Estimates, from a fitted model

ML-estimated formation enthalpy [eV/atom]:
Mg2Si11 is -0.01
Ti0.96V0.04Fe2 is -0.27
Sb4Ti3 is -0.58
H8K3PdY is -0.41
La2N6SrV2 is -1.37
Na2O9Si4 is -2.97
Ga2Nd3P3Sb2 is -1.08
Ag2O2Tl is -0.43
ErMn2B2 (space group I4/mmm) is -0.47
NaN is -0.09
N2O3Y4 is -3.02
O4SbTb is -2.68
BiS0.37Se0.63I is -0.38
V2N is -0.95
Br2O5 (space group P21/c, No. 14) is 0.03
ClSSb is -0.62